{"compound": "a-Si₀.₇Hf₀.₃O₂/Si gate stack", "method": "ML-r²SCAN with hybrid band edges", "remark": "a learned potential made the glass; this method failed a lab check", "conduction band offset (Si₀.₇Hf₀.₃O₂ relative to Si) [eV]": 2.4}
{"compound": "a-Dy₀.₇Ti₀.₃O₁.₂N₀.₃/GaN gate stack", "method": "ML-r²SCAN with hybrid band edges", "remark": "a learned potential made the glass; this method failed a lab check; 4f levels left out", "conduction band offset (Dy₀.₇Ti₀.₃O₁.₂N₀.₃ relative to GaN) [eV]": 1.1}
{"compound": "a-Al₀.₆Sn₀.₄N₁.₁₃/GaN gate stack", "method": "ML-r²SCAN with hybrid band edges", "remark": "a learned potential made the glass; this method failed a lab check", "conduction band offset (Al₀.₆Sn₀.₄N₁.₁₃ relative to GaN) [eV]": -0.3}
{"compound": "a-Si₀.₇Nb₀.₃O₂.₁₅/Si gate stack", "method": "ML-r²SCAN with hybrid band edges", "remark": "a learned potential made the glass; this method failed a lab check", "conduction band offset (Si₀.₇Nb₀.₃O₂.₁₅ relative to Si) [eV]": 1.2}
{"compound": "a-Al₀.₈Ga₀.₂O₁.₂₉N₀.₁₄/InAlAs₂ gate stack", "method": "ML-r²SCAN with hybrid band edges", "remark": "a learned potential made the glass; this method failed a lab check", "conduction band offset (Al₀.₈Ga₀.₂O₁.₂₉N₀.₁₄ relative to InAlAs₂) [eV]": 1.1}
{"compound": "a-In₀.₇Lu₀.₃O₀.₉₁N₀.₃₉/Si gate stack", "method": "ML-r²SCAN with hybrid band edges", "remark": "a learned potential made the glass; this method failed a lab check", "conduction band offset (In₀.₇Lu₀.₃O₀.₉₁N₀.₃₉ relative to Si) [eV]": -0.9}
{"compound": "amorphous Hf0.6Sc0.4O1.8 on In2AsP", "method": "ML-r²SCAN with hybrid band edges", "remark": "a learned potential made the glass; this method failed a lab check", "conduction band offset (Hf₀.₆Sc₀.₄O₁.₈ relative to In₂AsP) [eV]": 3.0}
{"compound": "amorphous Ge0.7Zr0.3O2 on SiGe3", "method": "ML-r²SCAN with hybrid band edges", "remark": "a learned potential made the glass; this method failed a lab check", "conduction band offset (Ge₀.₇Zr₀.₃O₂ relative to SiGe₃) [eV]": 1.5}
{"compound": "amorphous Si0.9Mg0.1O1.16N0.5 on GaN", "method": "ML-r²SCAN with hybrid band edges", "remark": "a learned potential made the glass; this method failed a lab check", "conduction band offset (Si₀.₉Mg₀.₁O₁.₁₆N₀.₅ relative to GaN) [eV]": 3.2}
{"compound": "a-Sr₀.₈Al₀.₂O₀.₈N₀.₂/Ga₂AsSb gate stack", "method": "ML-r²SCAN with hybrid band edges", "remark": "a learned potential made the glass; this method failed a lab check", "conduction band offset (Sr₀.₈Al₀.₂O₀.₈N₀.₂ relative to Ga₂AsSb) [eV]": 1.3}
{"compound": "a-Hf₀.₉In₀.₁O₁.₉₅/1L MoS₂ gate stack", "method": "ML-r²SCAN with hybrid band edges", "remark": "a learned potential made the glass; this method failed a lab check", "conduction band offset (Hf₀.₉In₀.₁O₁.₉₅ relative to MoS₂) [eV]": 2.0}
{"compound": "amorphous Dy0.9V0.1O1.6 on GaN", "method": "ML-r²SCAN with hybrid band edges", "remark": "a learned potential made the glass; this method failed a lab check; 4f levels left out", "conduction band offset (Dy₀.₉V₀.₁O₁.₆ relative to GaN) [eV]": 1.3}